Estimated by a model fitted to DFT

{"compound": "F-43m BP(110) covered by Fm-3m K2O(110)", "method": "estimated r2SCAN+rVV10", "ideal work of separation [J/m²]": 1.21}
{"compound": "Ir(001) on Si3N4(0001) (β-silicon nitride structure)", "method": "estimated r2SCAN+rVV10", "remark": "this method failed its lab check", "ideal work of separation [J/m²]": 2.8}
{"compound": "Pnma ThS2(001) covered by Fm-3m Na2Se(111)", "method": "estimated r2SCAN+rVV10", "ideal work of separation [J/m²]": 0.63}
{"compound": "Fd-3m Si(110) on P21/c LaTaO4(001)", "method": "estimated r2SCAN+rVV10", "ideal work of separation [J/m²]": 1.41}
{"compound": "Fm-3m LuS(100) covered by Pm-3m LaZn(110)", "method": "estimated r2SCAN+rVV10", "ideal work of separation [J/m²]": 1.27}
{"compound": "Ir(111) on Sb2O3(100)", "method": "estimated r2SCAN+rVV10", "remark": "this method failed a lab check: a work of adhesion's change between two substrates", "ideal work of separation [J/m²]": 0.77}
{"compound": "F-43m CdS(111)A covered by Fm-3m Co(111)", "method": "estimated r2SCAN+rVV10", "remark": "this method failed a lab check: work of separation", "ideal work of separation [J/m²]": 1.68}
{"compound": "AgMg(110) on C-terminated Ti3AlC(111)", "method": "estimated r2SCAN+rVV10", "remark": "this method has passed no lab check, and failed one on pairs that react", "ideal work of separation [J/m²]": 2.77}
{"compound": "R-3m RbLuSe2(10-14) covered by P-3m1 Ag2F(01-11)", "method": "estimated r2SCAN+rVV10", "remark": "this method failed a lab check: work of separation", "ideal work of separation [J/m²]": 0.94}
{"compound": "P21 HfZrO4(001) [ferroelectric hafnia (100)] covered by Pm-3m SrTl(100)", "method": "estimated r2SCAN+rVV10", "remark": "this method failed a lab check: work of separation", "ideal work of separation [J/m²]": 1.42}
{"compound": "P42/mnm SnO2(101) covered by P63/mmc Tc(10-11)", "method": "estimated r2SCAN+rVV10", "remark": "this method failed a lab check: work of separation", "ideal work of separation [J/m²]": 3.06}
{"compound": "P63/mmc Os(10-11) on P42/mnm IrO2(100)", "method": "estimated r2SCAN+rVV10", "ideal work of separation [J/m²]": 3.78}
{"compound": "R-3m SrSn2As2(0001) covered by P63/mmc NiAs(10-10)", "method": "estimated r2SCAN+rVV10", "ideal work of separation [J/m²]": 0.7}
{"compound": "P63/mmc Tl(10-11) on I4/m Nb4N5(100)", "method": "estimated r2SCAN+rVV10", "ideal work of separation [J/m²]": 1.12}
{"compound": "Fm-3m HfB12(100) on P63/mmc Mg(10-10)", "method": "estimated r2SCAN+rVV10", "ideal work of separation [J/m²]": 2.74}
{"compound": "I4/mmm K2MgH4(001) covered by Ibam Ti6Ge5(010)", "method": "estimated r2SCAN+rVV10", "remark": "this method failed a lab check: work of separation", "ideal work of separation [J/m²]": 0.78}